Machine-learning estimates, not calculations

tetragonal tellurium dioxide (101) covered by cubic zirconium nitride (100) by ML-estimated r2SCAN+rVV10 (remark: this method failed a lab check: work of separation) -> work per unit area to separate the interface into two free surfaces 2.42 J m⁻²
cubic neodymium monosulfide (100) covered by cubic TbHg(100) by ML-estimated r2SCAN+rVV10 -> work per unit area to separate the interface into two free surfaces 1.92 J m⁻²